YCuOS (001) (space group No. 129), from the bulk band edges; ML-hybrid DFT (HSE06); ionization potential (IP) 5.62 eV